Output of a DFT surrogate for materials that may not exist (not calculations):

ML-r2SCAN+U and HSE06 gives hexagonal CoLiAs$_{3}$O$_{9}$ (P$\bar{6}$c2) a maximum longitudinal piezoelectric strain constant of 0.6 pC/N.
ML-r2SCAN+rVV10 and r2SCAN gives triclinic Al$_{2}$ZnSSe$_{3}$ (P1) a maximum longitudinal piezoelectric strain constant of 1.7 pC/N.
ML-r2SCAN+U and HSE06 gives tetragonal NiSr$_{2}$As$_{3}$O$_{9}$ (I422) a maximum longitudinal piezoelectric strain constant of 1.6 pC/N.
ML-r2SCAN gives cubic InGa$_{7}$P$_{8}$ (F$\bar{4}$3m) a maximum longitudinal piezoelectric strain constant of 1.2 pC/N.
ML-r2SCAN predicts that hexagonal Na$_{2}$O$_{2}$ (P$\bar{6}$2m) has a maximum longitudinal piezoelectric strain constant of 2.3 pC/N.
ML-r2SCAN+rVV10 and r2SCAN gives monoclinic CrO$_{3}$ (Pc) a maximum longitudinal piezoelectric strain constant of 30.9 pC/N.
ML-r2SCAN gives cubic Yb$_{2}$Zn$_{5}$Ba$_{3}$O$_{11}$ (F$\bar{4}$3m) a maximum longitudinal piezoelectric strain constant of 2.7 pC/N.
ML-r2SCAN+U and HSE06 gives tetragonal PbTeO$_{3}$ (P4mm) a maximum longitudinal piezoelectric strain constant of 34.9 pC/N.